| compound | symmetry | case | functional | remark | result |
|---|---|---|---|---|---|
| ordered In₁.₅Ga₀.₅O₃ | Pna2₁ | O vacancy (V_O), under the most favorable growth conditions for the defect | ML-r²SCAN with HSE06 band edges | further charges may be stable | formation energy for EF in the middle of the band gap -1.68 eV |
| NaInSiS₄ | I4̄ | S vacancy (V_S) | an ML model of the study of a defect (r²SCAN, against HSE06's band edges) | further charges may be stable | E_form (mid-gap Fermi level, growth conditions favoring the defect) 1.41 eV |
| Cd₂HfO₄ | Pbam | O vacancy (V_O) | an ML model of the study of a defect (r²SCAN, against HSE06's band edges) | further charges may be stable | E_form (mid-gap Fermi level, growth conditions favoring the defect) -0.16 eV |
| BiS2 | C2/m | F on S's site, in the growth that favours it most | ML-r²SCAN+rVV10 with HSE06 band edges | further charges may be stable | formation energy for EF in the middle of the band gap 0.71 eV |